ML estimates for possibly hypothetical materials (not simulated directly)

ZnIrPdNb in #216 was studied in ML-r²SCAN, where its reflectance at the dip minimum equals 47 %. Within ML-r²SCAN, AuScZr4 in #123 is found to have a reflectance at the dip minimum of 50 %. Th3Nb in #136 was studied in ML-r²SCAN, where its reflectance at the dip minimum equals 66 %. AuN2Ni in #123 was studied in ML-r²SCAN, where its reflectance at the dip minimum equals 32 %. Within ML-r2SCAN+U, Ta4Cu3YbO12 in #8 is found to have a reflectance at the dip minimum of 13 %. Within ML-r²SCAN, GaAu5Ca6 in #71 is found to have a reflectance at the dip minimum of 31 %. Ru6Ni5Cu in Cmmm was studied in ML-r²SCAN, where its reflectance at the dip minimum equals 71 %. CuTh2 in #140 was studied in ML-r²SCAN, where its reflectance at the dip minimum equals 72 %. Within ML-r²SCAN, Ca2NiAg3Sb4 in P-4m2 is found to have a reflectance at the dip minimum of 37 %. IrBaSi3 in #107 was studied in ML-r²SCAN, where its reflectance at the dip minimum equals 39 %. AlZn4Sr5 in #123 was studied in ML-r²SCAN, where its reflectance at the dip minimum equals 56 %. NiCu2Te3 in #11 was studied in ML-r2SCAN+rVV10, where its reflectance at the dip minimum equals 25 %. Within ML-r²SCAN, Ir3Rh3Zr2 in #47 is found to have a reflectance at the dip minimum of 47 %. Within ML-r2SCAN+U, Ni7RaO12 in #204 is found to have a reflectance at the dip minimum of 22 %. Within ML-r²SCAN, Mg4InIr in #141 is found to have a reflectance at the dip minimum of 50 %. Ag6ZnAl in Cmmm was studied in ML-r²SCAN, where its reflectance at the dip minimum equals 59 %. Within ML-r²SCAN, Zn3Au4Ca2Si in #115 is found to have a reflectance at the dip minimum of 69 %. Within ML-r²SCAN, Ni2SiGe in #57 is found to have a reflectance at the dip minimum of 44 %. Rh2InC in R3m was studied in ML-r²SCAN, where its reflectance at the dip minimum equals 43 %. Within ML-r²SCAN, Al2PtZr in #62 is found to have a reflectance at the dip minimum of 48 %. Within ML-r²SCAN, Co2Sn2Ge3SbMo4C2 in #186 is found to have a reflectance at the dip minimum of 47 %. Within ML-r²SCAN, Ga2CuCdCa in #119 is found to have a reflectance at the dip minimum of 43 %. Within ML-r²SCAN, Zr12Co3Ir3Pd in P-4m2 is found to have a reflectance at the dip minimum of 51 %. Within ML-r²SCAN, Pd3Al16ZrMg18 in #115 is found to have a reflectance at the dip minimum of 71 %. InPdNb2 in #123 was studied in ML-r²SCAN, where its reflectance at the dip minimum equals 48 %. Within ML-r²SCAN, La2Ga9Sn2As3Pd4 in #127 is found to have a reflectance at the dip minimum of 53 %. Ti2CoPdCu2Al2 in P-4m2 was studied in ML-r²SCAN, where its reflectance at the dip minimum equals 41 %. Within ML-r²SCAN, Ti3Ta3NO2 in #63 is found to have a reflectance at the dip minimum of 50 %. Ag12ReCoTi2Sr in #8 was studied in ML-r²SCAN, where its reflectance at the dip minimum equals 55 %. Within ML-r2SCAN+rVV10, Ga3La12N4 in #229 is found to have a reflectance at the dip minimum of 48 %. Within ML-r²SCAN, NbMg14Sb in #187 is found to have a reflectance at the dip minimum of 71 %. Within ML-r²SCAN, Ga9Zr2Hf10Si6Ge4 in #12 is found to have a reflectance at the dip minimum of 50 %.